Surrogate-model predictions

ML-estimated r²SCAN+rVV10 gives TaB$_{2}$ (10$\bar{1}$2) (P6/mmm) deposited on PrMg$_{2}$ (111) (Fd$\bar{3}$m) a W$_{sep}$ of 3.2 J/m².
ML-estimated r²SCAN+rVV10 predicts that WC (10$\bar{1}$0) (P$\bar{6}$m2) deposited on Ta (111) (Im$\bar{3}$m) has a W$_{sep}$ of 5.08 J/m².
ML-estimated r²SCAN+rVV10 gives the LiGaO$_{2}$ (010)–Ca (001) interface (remark: this method failed a lab check: a work of adhesion's change between two substrates) a W$_{sep}$ of 2.1 J/m².
ML-estimated r²SCAN+rVV10 gives Pm-3n Nb3Au(100) on P63/mmc Tc(0001) a W$_{sep}$ of 4.78 J/m².
ML-estimated r²SCAN+rVV10 predicts that Si (110) (Fd$\bar{3}$m) deposited on Ca$_{3}$SiO (100) (Pnma) has a W$_{sep}$ of 1.88 J/m².
ML-estimated r²SCAN+rVV10 gives I41/amd Sn(110) on Pmmn TaNi3(001) a W$_{sep}$ of 2.97 J/m².
ML-estimated r²SCAN+rVV10 predicts that CdS (0001)A (P6$_{3}$mc) deposited on AlAs (111)A (F$\bar{4}$3m) has a W$_{sep}$ of 1.41 J/m².
ML-estimated r²SCAN+rVV10 predicts that C2/m SrBi2O4(100) on P4mm BaTiO3(210) has a W$_{sep}$ of 0.65 J/m².